Surrogate-model predictions for real and hypothetical materials (not calculations)

Compound	Symmetry	System	Method	Remark	Result
amorphous Mg40Al30Si30 oxide	-	-	an ML model of a learned potential	-	density 2.70 g/cm³
26.4Y₂O₃–30.6MgO–30.6SiO₂–12.5Ta₂O₅ glass (mol%)	-	-	ML-DFT-HSE06	a learned potential made the glass	predicted gap with tail states 5.23 eV
triclinic Ag₁₃Pt₂	P1̄, No. 2	-	ML-DFT-r2SCAN	-	plasma frequency 6.36 eV
Ta3Ni2Pt3	Immm	-	ML-DFT-r2SCAN	-	predicted band gap 0.00 eV
Al(111)/1L-ZrS₃ contact	-	-	ML-r2SCAN+rVV10 with HSE06 band edges	this method failed a lab check	electron barrier 0.08 eV
monoclinic Ag₄Bi₄WO₃₂Se₇	Cm, No. 8	(100) facet	ML-DFT-r2SCAN	-	surface energy 0.30 J/m²
orthorhombic Pt₃Ge	Pmmn, No. 59	(201) facet	ML-DFT-r2SCAN	-	surface energy 1.30 J/m²
trigonal NiSb₂O₆	P3̄1m, No. 162	(0001) facet	ML-DFT-r2SCAN	-	ionization potential 7.16 eV
KZnF₃(110) [Pm3̄m]/InSb(110) [F4̄3m] interface	-	-	ML-r2SCAN+rVV10 with HSE06 band edges	-	valence offset (film less substrate) -4.43 eV
Co₅₉Zr₂₁Y₁₃Fe₇ glass	-	-	ML-DFT-r2SCAN	a learned potential made the glass; the modulus is about 15% above a fully relaxed glass's	Young's modulus 94 GPa
cubic HgMg₃S₄	P4̄3m, No. 215	T = 300 K	ML-DFT-r2SCAN	-	isotopically pure lattice thermal conductivity 5.1 W/(m K)
Fe3Pt on Si(001), with segregated Ti	-	-	ML-DFT-r2SCAN	-	interface energy 0.84 J/m²
tetragonal Sc₃Si₂	P4/mbm, No. 127	(221) facet	ML-RPBE	-	adsorption energy of H by RPBE -1.06 eV
Al₃Sc(111)/K-ended KMgF₃(001) stack	-	-	ML-r2SCAN+rVV10 with HSE06 band edges	-	electron barrier 3.74 eV
Mg2AgZn3	R-3m	(10-17) surface	ML-RPBE	-	adsorption energy of N by RPBE 0.29 eV
rhombohedral YScI₃F₃	R3, No. 146	-	ML-DFT-HSE06	-	predicted band gap 3.55 eV
tetragonal Fe₇Cr₃Rb₄O₁₅	I4̄, No. 82	-	ML-DFT-r2SCAN	-	mean linear thermal expansion at 300 K 8.0 ppm/K
tetragonal Co₁₆Cr₆Y₂B₇	P4₂/mnm, No. 136	-	ML-DFT-r2SCAN	-	bulk modulus 199 GPa
Dy2CuGa2O7	Pnnm	-	ML-r2SCAN+U+rVV10	-	shear modulus 65 GPa
amorphous As4Ge5Si5Te86	-	-	ML-r2SCAN+D3	a learned potential made the glass	predicted gap without tail states 0.93 eV
Ca7Y7Zn7In7Au10	F-43m	-	ML-DFT-r2SCAN	-	formation energy -0.70 eV per atom
crystalline WTc gate electrode on a-Al₂O₃, with 4.5 interfacial O atoms per nm²	-	-	ML-DFT-r2SCAN	a learned potential made the glass	unrelaxed work of separation 2.10 J/m²
monoclinic TaYO₄	P2/c, No. 13	Ti_Ta center	ML-r2SCAN with HSE06 band edges	further charges may be stable	transition level above valence band (0/-1) 1.08 eV
trigonal CuCd₃BaTe₂O₁₃	P3m1, No. 156	-	ML-DFT-r2SCAN	-	formation energy -1.16 eV per atom
rhombohedral Fr₅CuBi₂P₁₀Pd	R3̄m, No. 166	-	ML-r2SCAN+rVV10	-	mean electron effective mass 0.60 electron masses
tetragonal Hf₂AgTi₂	P4/mbm, No. 127	(301) facet	ML-DFT-r2SCAN	-	surface energy 1.96 J/m²
RbSrBi	P-62m	-	ML-r2SCAN, quasi-harmonic to first order	-	mean linear thermal expansion at 300 K by r2SCAN 22.0 10⁻⁶/K
rhombohedral SnCaSe₂	R3̄m, No. 166	-	ML-r2SCAN+rVV10	-	mean lattice thermal conductivity with one isotope of each element at 300 K by the Boltzmann equation in r2SCAN 1.64 W/(m K)
orthorhombic GaPO₄	Cmcm, No. 63	Oᵢ center	ML-DD-RSH-CAM	further charges may be stable	transition level above valence band (+1/0) 2.79 eV
As₈Sb₁₄Se₇₈ glass	-	-	ML-DFT-HSE06	a learned potential made the glass	predicted gap without tail states 1.72 eV
hexagonal MoW₆Ge₁₄	P6₃/m, No. 176	-	ML-DFT-HSE06	-	formation energy 0.05 eV per atom
orthorhombic Cd₃Cs₂Se₄	Ibam, No. 72	(010) facet	ML-r2SCAN+rVV10	-	ionization potential 4.76 eV